Near room temperature, the ML-estimated direct gap of SrSe2.76Ge0.24 is 1.90 eV.